Estimated by a model fitted to DFT

Formula	Functional	Remark	Ideal work of separation [J m⁻²]
hexagonal Zr(0001) on an orthorhombic Pd₃B(010) substrate	ML-r2SCAN+rVV10	-	4.23
fcc Rh(111) on a cubic YNiBi(100) substrate	ML-r2SCAN+rVV10	this method failed a lab check: work of separation	2.96
fcc Al(100) on a tetragonal YSi₂(101) substrate	ML-r2SCAN+rVV10	-	1.75
δ-Ni₂Si(100) on a cubic C(110) substrate	ML-r2SCAN+rVV10	this method failed a lab check: work of separation	4.21
Pm-3m RuAl(110) on Pnma SrCaGe(001)	ML-r2SCAN+rVV10	this method failed a lab check: work of separation	1.97
P63/mmc NbSe2(0001) on P63/mmc Ta2GaC(0001)	ML-r2SCAN+rVV10	-	2.41
L10 NbIr(100) on a γ′-Cu₃Al(021) substrate	ML-r2SCAN+rVV10	-	4.07
cubic HfN(100) on a bcc Mo(110) substrate	ML-r2SCAN+rVV10	-	3.7
I41/amd Mo2N(001) on P-3m1 SrMg2Sb2(0001)	ML-r2SCAN+rVV10	this method failed a lab check: work of separation	1.36
P-4m2 AlGaAs2(100) [zincblende (110)] on Fddd Sc2Se3(001)	ML-r2SCAN+rVV10	-	1.27
C15 ScNi₂(110) on a bcc Cr(110) substrate	ML-r2SCAN+rVV10	-	4.26
trigonal CaMg₂Bi₂(10-11) on an α-BiTaO₄(010) substrate	ML-r2SCAN+rVV10	-	0.74